# ML estimates for possibly hypothetical materials (not simulated directly)

Crystal & Space group & Functional & Result \\
\hline
ErTl9Se3S9 & R-3 & ML-HSE06 & ε$_{∞}$ 8.8 \\
B5 Na3 O10 Zn1 & I4/mmm, no. 139 & ML-r2SCAN & m$_{e}$* 0.61 m0 \\
SrZr(AsO$_{4}$)$_{2}$ & C2/m & ML-r2SCAN+rVV10 & B$_{0}$ 57 GPa \\
VPt6Au & P4/mmm & ML-r2SCAN & predicted E$_{gap}$ 0.00 eV \\